Estimated by a model fitted to DFT

corundum (aluminum(III) oxide), pair made of a phosphorus dopant on an oxygen site and a tin dopant on an aluminum site by ML-hybrid DFT (HSE06) (remark: shallow levels aren't counted) => trap level E_t − E_v (0/2-) 6.43 eV
zincblende SiGe (space group F-43m, cubic), pair made of a fluorine dopant on a germanium site and the hydrogen interstitial, ordered alloy structure by ML-predicted hybrid DFT (HSE06) (remark: shallow levels aren't counted) => trap level E_t − E_v (2+/+) 0.4 eV
3C-carborundum (space group F-43m, cubic), pair made of a chlorine dopant on a silicon site and an indium dopant on a silicon site by surrogate hybrid DFT (HSE06) (remark: shallow levels aren't counted) => trap level E_t − E_v (+/0) 1.5 eV
2H-moly disulfide (space group P63/mmc, hexagonal), pair made of a beryllium dopant on a molybdenum site and the manganese interstitial by estimated hybrid DFT (HSE06) (remark: shallow levels aren't counted) => trap level E_t − E_v (+/0) 0.09 eV
rutile SnO2 (space group P42/mnm), W on Sn's site next to Zr on Sn's site by ML-estimated hybrid DFT (HSE06) (remark: shallow levels aren't counted) => trap level E_t − E_v (+/0) 2.77 eV
hexagonal boron nitride, pair made of a fluorine dopant on a nitrogen site and a scandium dopant on a boron site by ML-hybrid DFT (HSE06) (remark: shallow levels aren't counted) => trap level E_t − E_v (+/0) 3.23 eV
zinc-blende GaP (space group F-43m), Ag on Ga's site next to interstitial O by estimated hybrid DFT (HSE06) (remark: shallow levels aren't counted) => trap level E_t − E_v (0/-) 0.41 eV
baddeleyite (zirconium(IV) oxide), pair made of a boron dopant on a zirconium site and a boron dopant on a zirconium site by ML-hybrid DFT (HSE06) (remark: shallow levels aren't counted) => trap level E_t − E_v (+/0) 1.02 eV